Estimates, from a fitted model

Columns: ML-estimated hardness H [HV]; ML-estimated highest Γ-point phonon frequency [cm⁻¹]; ML-estimated average volume per atom [Å³ per atom]; ML-estimated Debye temperature [kelvin]
DyNbZr, 190, 189, 23.9, 203
As2BeSi, 1008, 553, 18.75, 457
CdPt2S3, 323, 376, 19.22, 223
LuPt2, 679, 219, 17.77, 247
PdPt2, 76, 210, 14.90, 256
LaPdS3Tl, 185, 335, 24.0, 203
Ta1.01Mo2.99, 441, 261, 16.07, 404
Au0.25Hf0.75, 664, 204, 20.1, 235
hexagonal Au2Al0.73Sn0.27C (No. 194), 418, 635, 15.68, 174
ScGe3, 258, 257, 18.03, 370
Ir2SiO6, 1706, 904, 10.25, 467
Si6O, 896, 634, 17.91, 553
Sb0.3Ge1.7S, 212, 321, 22.3, 261
FeMn2, 618, 305, 12.07, 443
SiSbSe3, 147, 547, 26.5, 201
GdMo0.4028Ru0.6042O0.015, 328, 245, 21.6, 219
Cs2NiGe, 123, 323, 39.7, 105
trigonal Pt0.99Cr0.032Pd0.048Se2 (No. 164), 156, 238, 20.4, 201
CoYb, 196, 192, 18.90, 200
magnesium germanium phosphide, 817, 404, 21.9, 400
CrFeIrLuMg, 629, 313, 16.78, 269
Cs2AgSn6, 158, 180, 35.3, 141
Ge4TbV, 540, 283, 17.95, 349
NiSb3, 426, 230, 23.1, 239